Estimates for ideal, clean interfaces

P63mc AlN(11-20) on Pnma Sr2Si(100) / ML-estimated r2SCAN+rVV10 / work of separation 0.95 J m-2
Co2B(110) [I4/mcm] with a TaN(10-10) [P-6m2] overlayer / ML-estimated r2SCAN+rVV10 / work of separation 3.27 J m-2